Estimates for ideal, clean interfaces

ML-estimated r2SCAN+rVV10 run on Pnma Ni2Si(100) on Cmce Ga(001) finished: ideal work of separation = 2.7 J m-2
ML-estimated r2SCAN+rVV10 run on Im-3m Cs(111) on P-3m1 Sb2Te(0001) finished: ideal work of separation = 0.7 J m-2
ML-estimated r2SCAN+rVV10 run on AgMg(110) in contact with Li3PO4(110) (remark: this method failed a lab check: a work of adhesion's change between two substrates) finished: ideal work of separation = 0.6 J m-2
ML-estimated r2SCAN+rVV10 run on YRh2(111)/PtGe2(101) interface finished: ideal work of separation = 3.3 J m-2
ML-estimated r2SCAN+rVV10 run on Pd(111)/RbYS2(10-14) interface (remark: this method failed a lab check: work of separation) finished: ideal work of separation = 1.3 J m-2
ML-estimated r2SCAN+rVV10 run on Nb3Al2C(110)/Pt2Ge(10-11) interface finished: ideal work of separation = 4.1 J m-2
ML-estimated r2SCAN+rVV10 run on ZrN(100)/Mo3Ga(100) interface finished: ideal work of separation = 3 J m-2
ML-estimated r2SCAN+rVV10 run on Ni2Si(100)/Ba4As2O(001) interface (remark: this method failed a lab check: work of separation) finished: ideal work of separation = 2 J m-2
ML-estimated r2SCAN+rVV10 run on TaSi2(10-10)/ZnSnP2(110) interface (remark: this method failed a lab check: work of separation) finished: ideal work of separation = 2 J m-2
ML-estimated r2SCAN+rVV10 run on LaRu2(100)/PdGa(100) interface finished: ideal work of separation = 2.8 J m-2
ML-estimated r2SCAN+rVV10 run on SrY2O4(101)/MgAl2Se4(0001) interface finished: ideal work of separation = 0.3 J m-2
ML-estimated r2SCAN+rVV10 run on Zr(10-11)/monoclinic MoO2(100) interface finished: ideal work of separation = 3.5 J m-2
ML-estimated r2SCAN+rVV10 run on Ti3O(10-11)/GeAsSe(001) interface (remark: this method failed a lab check: work of separation) finished: ideal work of separation = 2.8 J m-2
ML-estimated r2SCAN+rVV10 run on Cr(110)/NdCd(100) interface finished: ideal work of separation = 2.7 J m-2
ML-estimated r2SCAN+rVV10 run on Zr3AlN(021)/Na(110) interface finished: ideal work of separation = 1.2 J m-2
ML-estimated r2SCAN+rVV10 run on ZrS(001)/Mo(110) interface finished: ideal work of separation = 2.6 J m-2